Surrogate-model predictions

Crystal & Functional & Remark & Result \\
\hline
Fm$\bar{3}$m Rh(110) deposited on Cmcm TaB(001) & estimated r2SCAN+rVV10 & - & work of separation per unit area 5.8 J m⁻² \\
Pm$\bar{3}$n V$_3$Ge(110) deposited on F$\bar{4}$3m SiGe(110) & estimated r2SCAN+rVV10 & this method failed a lab check: work of separation & work of separation per unit area 4.2 J m⁻² \\
Pm-3m TiIr3(100) on Cmcm YGe(010) & estimated r2SCAN+rVV10 & - & work of separation per unit area 4.1 J m⁻² \\
P6/mmm MgB2(10-11) on P63/mmc Ti(10-11) & estimated r2SCAN+rVV10 & - & work of separation per unit area 4.1 J m⁻² \\
Cmcm CrB(010) deposited on R$\bar{3}$m MgCN$_2$(11$\bar{2}$0) & estimated r2SCAN+rVV10 & this method failed a lab check: work of separation & work of separation per unit area 1.5 J m⁻² \\
Cu(111) in contact with LaGaO$_3$(120) & estimated r2SCAN+rVV10 & this method failed a lab check: a work of adhesion's change between two substrates & interface separation energy 1.1 J m⁻² \\
P6$_3$/mmc Ru(0001) deposited on Pm$\bar{3}$n Nb$_3$Sn(110) & estimated r2SCAN+rVV10 & - & work of separation per unit area 5.1 J m⁻² \\
P6/mmm CoSn(10$\bar{1}$0) deposited on I$\bar{4}$2d MgGeP$_2$(110) & estimated r2SCAN+rVV10 & this method failed a lab check: work of separation & work of separation per unit area 2.1 J m⁻² \\
I4/mmm In(001) deposited on Pnma HfSi(210) & estimated r2SCAN+rVV10 & - & work of separation per unit area 1.5 J m⁻² \\
Al$_3$Sc(111) in contact with IrO$_2$(101) & estimated r2SCAN+rVV10 & this method has passed no lab check, and failed one on pairs that react & interface separation energy 4.8 J m⁻² \\
Imm2 Cu$_2$GeTe$_3$(010) deposited on I$\bar{4}$2d AgInSe$_2$(101) & estimated r2SCAN+rVV10 & this method failed a lab check: work of separation & work of separation per unit area 0.3 J m⁻² \\
Pnnm CuSe$_2$(010) deposited on Pm$\bar{3}$m NdB$_6$(111) & estimated r2SCAN+rVV10 & - & work of separation per unit area 1 J m⁻² \\
P6$_3$/mmc Mg(10$\bar{1}$0) deposited on R$\bar{3}$ ZnSnF$_6$(01$\bar{1}$2) & estimated r2SCAN+rVV10 & this method failed a lab check: work of separation & work of separation per unit area 3.5 J m⁻² \\
Fm$\bar{3}$m Ir(111) deposited on I4$_1$md NbAs(001) & estimated r2SCAN+rVV10 & - & work of separation per unit area 5.8 J m⁻² \\
Pnma CaSnO$_3$(001) deposited on P6$_3$/mmc MoS$_2$(0001) & estimated r2SCAN+rVV10 & - & work of separation per unit area 0.4 J m⁻² \\
Cmcm Pd$_3$S(110) deposited on P6/mmm TaB$_2$(10$\bar{1}$1) & estimated r2SCAN+rVV10 & - & work of separation per unit area 2.6 J m⁻² \\
I4/m Nb$_5$Se$_4$(100) deposited on F$\bar{4}$3m GaP(110) & estimated r2SCAN+rVV10 & this method failed a lab check: work of separation & work of separation per unit area 0.4 J m⁻² \\
Y(0001) in contact with baddeleyite-type ZrO$_2$(001) & estimated r2SCAN+rVV10 & this method failed a lab check: a work of adhesion's change between two substrates & interface separation energy 2.4 J m⁻² \\
I4/mmm WSi2(110) on P63/mmc CaIn2P2(0001) & estimated r2SCAN+rVV10 & this method failed a lab check: work of separation & work of separation per unit area 2.2 J m⁻² \\
Fm$\bar{3}$m ThGe(100) deposited on Pm$\bar{3}$m Sc$_3$InN(100) & estimated r2SCAN+rVV10 & - & work of separation per unit area 3 J m⁻² \\
Fd$\bar{3}$m MgAl$_2$O$_4$(100) deposited on P4/nmm LaOCl(001) & estimated r2SCAN+rVV10 & - & work of separation per unit area 1.3 J m⁻² \\
P6/mmm YGa$_2$(0001) deposited on I4$_1$/a BaWO$_4$(101) & estimated r2SCAN+rVV10 & this method failed a lab check: work of separation & work of separation per unit area 1 J m⁻² \\
P6$_3$/mmc Ru(10$\bar{1}$0) deposited on C2/m CuAl(11$\bar{2}$) & estimated r2SCAN+rVV10 & - & work of separation per unit area 4.2 J m⁻² \\
Pm-3m TaIr3(100) on Im-3m Ra(100) & estimated r2SCAN+rVV10 & - & work of separation per unit area 2 J m⁻² \\